Estimated by a model fitted to DFT

Q: What does surrogate HSE06 give for the Be-La pair (Be_i–La_Ga) in wurtzite GaN (space group No. 186) (remark: shallow levels aren't counted)?
A: The transition level above valence band (+2/+1) is 3.18 eV.

Q: What does estimated HSE06 give for the S-Hf pair (S_O–Hf_Ge) in alpha-quartz GeO2 (space group No. 152) (remark: shallow levels aren't counted)?
A: The transition level above valence band (+3/+2) is 0.73 eV.

Task: estimate the ML-HSE06 result for the Li-Mo pair (Li_i–Mo_La) in A-La2O3 (remark: shallow levels aren't counted).
Answer: transition level above valence band (+1/0) 4.15 eV

Task: estimate the ML-estimated HSE06 result for the Li-Br pair (Li_Mg–Br_O) in B1 MgO (remark: shallow levels aren't counted).
Answer: transition level above valence band (+3/+2) 0.06 eV